Neural-network predictions for materials that may not exist (not first-principles results)

Calculations on LuNHF (Pca21) with ML-HSE06+D3 yield a formation enthalpy of -2.26 eV atom⁻¹. Calculations on Sn vacancy hopping in thoreaulite (O$_6$SnTa$_2$) (ion charge: 2, path: the easiest) with ML-HSE06 on a learned potential's paths yield a migration barrier of 1.44 eV. Calculations on the $\mathrm{Cl_{O}}$ defect in O$_2$Zr (P2$_1$/c, #14) with ML-r2SCAN with HSE06 band edges (remark: further charges may be stable) yield a donor level (0/+) above E$_v$ of 4.84 eV. Calculations on amorphous 33.3Ta$_2$O$_5$·49.3HfO$_2$·17.3ZrO$_2$ with ML-r2SCAN with HSE06's shift (remark: a learned potential made the glass; this method failed a lab check) yield an estimated E$_{Tauc}$ of 4.81 eV. With ML-r2SCAN+rVV10 with HSE06 band edges, we obtain for Au(111) on Y2O3(110) (bixbyite structure) a Schottky barrier Φ$_n$ of 3.31 eV. Calculations on H$_8$O$_{16}$PtSn$_4$Sr$_2$ (P2$_1$/c, #14) with ML-r²SCAN yield a static ε$_r$ of 9.1. With ML-r2SCAN with HSE06 band edges, we obtain for the $\mathrm{F_{O}}$ defect in C$_2$LiO$_2$ (C2/m, #12) (remark: further charges may be stable) a donor level (0/+) above E$_v$ of 1.75 eV. With ML-HSE06 + SOC, we obtain for the InGaAs (In content 56.25%)/In$_{0.25}$Ga$_{0.75}$As$_{0.4375}$Sb$_{0.5625}$ interface, strained to GaSb (001) (remark: this method failed a lab check) a VBM of In$_{0.5625}$Ga$_{0.4375}$As relative to In$_{0.25}$Ga$_{0.75}$As$_{0.4375}$Sb$_{0.5625}$ of -0.27 eV. With ML-r²SCAN, we obtain for Hf$_2$VZr$_6$ (P$\bar{6}$2m, #189) an estimated E$_g$ of 0.00 eV. With ML-r2SCAN+rVV10 with HSE06 band edges, we obtain for SmRh(110)/Rb$_2$PbCl$_6$(110) (remark: this method failed a lab check; 4f levels left out) a Schottky barrier Φ$_n$ of -0.37 eV. With ML-r2SCAN+rVV10, we obtain for the (10$\bar{1}$7) facet of Bi$_2$S$_4$Sn (R$\bar{3}$m, #166) (from the bulk band edges) an ionization potential of 5.15 eV. Calculations on the β-(In$_{0.125}$Ga$_{0.875}$)$_2$O$_3$/β-AlIn$_{0.5}$Ga$_{0.5}$O$_3$ interface, strained to β-Al$_{0.75}$In$_{0.25}$GaO$_3$ (010) with an ML model of a dielectric-dependent hybrid + SOC (remark: this method failed a lab check) yield a VBM of β-In$_{0.25}$Ga$_{1.75}$O$_3$ relative to β-AlIn$_{0.5}$Ga$_{0.5}$O$_3$ of 0.02 eV. Calculations on BiGaO3/BiScO3 on PbHf0.5Ge0.5O3(001) with an ML model of a dielectric-dependent hybrid + SOC (remark: this method failed a lab check) yield a VBM of BiGaO$_3$ relative to BiScO$_3$ of 0.07 eV. With ML-r2SCAN+rVV10 with HSE06 band edges, we obtain for the $\mathrm{Pt_{La}}$ defect in As$_5$LaSi$_3$ (Pnma, #62) (remark: further charges may be stable) a donor level (0/+) above E$_v$ of 0.08 eV. Calculations on As$_3$Cd$_3$GeHg$_3$RbS$_{12}$ (R3, #146) with ML-r2SCAN+rVV10 (remark: without LO-TO splitting) yield a maximum zone-center phonon frequency (no LO-TO splitting) of 396 1/cm. Calculations on Au$_7$GePtZn$_{21}$ (R$\bar{3}$, #148) with ML-r²SCAN yield an intrinsic resistivity at 300 K of 23.9 micro-ohm cm. Calculations on Pt$_3$Sn(111)/CrB-type TaB(111) with ML-r2SCAN+rVV10 (remark: this method failed a lab check) yield an interfacial cleavage energy of 3.94 J/m2. Calculations on the (0001) facet of Al$_2$MgTi$_3$ (P$\bar{3}$m1, #164) with ML-r²SCAN yield a γ$_{surf}$ of 1.61 J/m2. Calculations on the InAs$_{0.125}$P$_{0.4375}$Sb$_{0.4375}$/AlSb interface, strained to In$_{0.625}$Al$_{0.375}$P (001) with ML-HSE06 + SOC (remark: this method failed a lab check) yield a CBM of AlSb relative to InAs$_{0.125}$P$_{0.4375}$Sb$_{0.4375}$ of 0.37 eV. Calculations on amorphous Hf$_{0.93}$Sc$_{0.07}$O$_{0.902}$N$_{0.709}$ with ML-r2SCAN with HSE06's shift (remark: a learned potential made the glass; this method failed a lab check) yield an estimated E$_{Tauc}$ of 3.32 eV. Calculations on Br$_3$Cl$_4$Nb$_3$S (P3m1, #156) with ML-HSE06 yield an estimated E$_g$ of 1.68 eV. With ML-r2SCAN+rVV10 with HSE06 band edges, we obtain for cubic NbN(100)/PtGeSe(010) (remark: this method failed a lab check) a Schottky barrier Φ$_n$ of 0.28 eV. With ML-r²SCAN, we obtain for amorphous SiO2/HfO2 with an oxide layer of P, at 10.9×10¹⁴ cations/cm² (remark: a learned potential made the glass; this method failed a lab check; the HfO2 is largely crystalline) a change in threshold voltage of -0.478 V. With ML-r²SCAN, we obtain for the Cr$_3$Ca/a-HfO$_2$ interface (remark: a learned potential made the glass) a rigid work of separation of 2.87 J/m2. With ML-r²SCAN, we obtain for B$_2$BaIrOs (Cccm, #66) a shear modulus G of 53 GPa. Calculations on the (110) facet of C$_{16}$H$_{14}$CaRu$_2$O$_4$ (C2/c, #15) with ML-r2SCAN+rVV10 yield a γ$_{surf}$ of 0.23 J/m2. With ML-r2SCAN+rVV10 with HSE06 band edges, we obtain for TmNiSb(110) on top of BaZrO$_3$(100) (remark: 4f levels left out) a VBM of TmNiSb relative to BaZrO$_3$ of 4.00 eV. Calculations on Re7Ir (R3) with ML-r²SCAN yield a bulk modulus B of 367 GPa. With ML-r2SCAN+rVV10, we obtain for PdAs$_2$(110) on ZnSnSb$_2$(110) (remark: this method failed a lab check) a work of separation (WoS) of 1.33 J/m2. Calculations on Pnma NiSi(001) on Fd-3m Gd2Sn2O7(110) with ML-r2SCAN+rVV10 with HSE06 band edges (remark: this method failed a lab check; 4f levels left out) yield a Schottky barrier Φ$_n$ of 1.01 eV. With ML-HSE06 + SOC, we obtain for the GaAsSb (Sb content 43.75%)/GaAs interface, strained to AlP$_{0.75}$Sb$_{0.25}$ (110) (remark: this method failed a lab check) a CBM of GaAs relative to GaAs$_{0.5625}$Sb$_{0.4375}$ of -0.06 eV. Calculations on Sr0.5Pb0.5Ti0.25Ge0.75O3/CaHfO3 on La0.5Bi0.5ScO3(001) with an ML model of a dielectric-dependent hybrid + SOC (remark: this method failed a lab check) yield a VBM of Sr$_{0.5}$Pb$_{0.5}$Ti$_{0.25}$Ge$_{0.75}$O$_3$ relative to CaHfO$_3$ of 1.09 eV.